Surrogate-model predictions

| crystal | space group | case | theory | remark | result |
|---|---|---|---|---|---|
| cubic diamond (C) | - | substitutional arsenic dopant next to a substitutional ruthenium dopant | ML-predicted HSE | - | pair binding energy for As_C⁺ + Ru_C⁺ → (As_C-Ru_C)²⁺ (positive means attraction) -1.18 eV |
| HfO2 | Pca21 | B on Hf's site next to F on O's site | ML-estimated HSE | - | pair binding energy for B_Hf⁻ + F_O⁺ → (B_Hf-F_O)⁰ (positive means attraction) 0.9 eV |
| 2H-AlN | - | germanium replacing aluminum next to strontium replacing aluminum | estimated HSE | shallow levels aren't counted | transition level ε(2+/+) measured from the VBM 0.31 eV |
| zinc-blende ZnSe | - | interstitial bromine (Br_i) diffusion, -1 charge state | surrogate HSE | - | migration barrier 0.86 eV |
| diamond-cubic Ge | - | substitutional tin dopant next to the fluorine interstitial | estimated HSE | shallow levels aren't counted | transition level ε(+/−) measured from the VBM 0.12 eV |
| cubic CdTe | - | arsenic replacing tellurium next to carbon replacing cadmium | surrogate HSE | - | pair binding energy for As_Te⁻ + C_Cd⁰ → (As_Te-C_Cd)⁻ (positive means attraction) 0.46 eV |
| rutile SnO2 | #136 | aluminum replacing tin next to silicon replacing tin | ML-HSE | - | pair binding energy for Al_Sn⁻ + Si_Sn⁰ → (Al_Sn-Si_Sn)⁻ (positive means attraction) 0.07 eV |
| cubic CaF2 | - | manganese replacing calcium next to silicon replacing fluorine | surrogate HSE | - | pair binding energy for neutral defects (positive means attraction) 2.26 eV |
| rhombohedral perovskite LaAlO3 | - | calcium replacing lanthanum next to potassium replacing aluminum | ML-estimated HSE | shallow levels aren't counted | transition level ε(0/−) measured down from the CBM 4.6 eV |
| zinc-blende SiGe | F-43m | B on Si's site next to Si on Ge's site, an ordered alloy | estimated HSE | - | pair binding energy for neutral defects (positive means attraction) 0 eV |
| HfSiO4 | #141 | boron replacing silicon next to zinc replacing hafnium | estimated HSE | - | pair binding energy for B_Si⁻ + Zn_Hf²⁻ → (B_Si-Zn_Hf)³⁻ (positive means attraction) -0.65 eV |
| zinc-blende BAs | - | interstitial hafnium (Hf_i) diffusion, +3 charge state | surrogate r²SCAN | - | migration barrier 2.28 eV |
| anatase TiO2 | - | interstitial germanium (Ge_i) diffusion, +2 charge state | ML-estimated r²SCAN | - | migration barrier 1.06 eV |
| 4H-SiC | - | bismuth replacing carbon next to phosphorus replacing silicon | ML-estimated HSE | - | pair binding energy for Bi_C⁻ + P_Si⁺ → (Bi_C-P_Si)⁰ (positive means attraction) 1.31 eV |
| cubic Y2O3 | #206 | carbon interstitial next to the nitrogen interstitial | surrogate HSE | shallow levels aren't counted | transition level ε(−/2−) measured from the VBM 4.31 eV |
| α-quartz SiO2 | #154 | hafnium replacing silicon next to rhenium replacing silicon | ML-predicted HSE | - | pair binding energy for neutral defects (positive means attraction) 0.34 eV |
| α-Al2O3 | R-3c | Ga on O's site next to interstitial vanadium (V, which isn't a vacancy) | ML-HSE | - | pair binding energy for Ga_O²⁻ + vanadium_i⁻ → (Ga_O-vanadium_i)³⁻ (positive means attraction) 0.95 eV |
| cubic Sc2O3 | #206 | niobium replacing scandium next to the manganese interstitial | estimated HSE | - | pair binding energy for Nb_Sc²⁺ + Mn_i²⁺ → (Nb_Sc-Mn_i)⁴⁺ (positive means attraction) -0.85 eV |
| Cu2O | #224 | scandium replacing copper next to a vacant oxygen site | ML-estimated HSE | shallow levels aren't counted | transition level ε(2+/+) measured from the VBM 0.94 eV |
| zinc-blende GaAs | F-43m | B on Ga's site next to Be on Ga's site | ML-HSE | - | pair binding energy for B_Ga⁰ + Be_Ga⁻ → (B_Ga-Be_Ga)⁻ (positive means attraction) -0.07 eV |
| zinc-blende GaP | - | vacancy-assisted diffusion of substitutional bromine on phosphorus sites, +3 charge state | ML-predicted r²SCAN | - | migration barrier 2.57 eV |
| HfZrO4 | Pc | P on Hf's site next to P on Hf's site, an ordered alloy | ML-HSE | - | pair binding energy for neutral defects (positive means attraction) 1.65 eV |
| cubic BN | - | hafnium replacing boron next to the potassium interstitial | ML-estimated HSE | shallow levels aren't counted | transition level ε(0/−) measured from the VBM 5.79 eV |
| wurtzite ZnO | - | interstitial germanium (Ge_i) diffusion, neutral | ML-estimated r²SCAN | - | migration barrier 0.82 eV |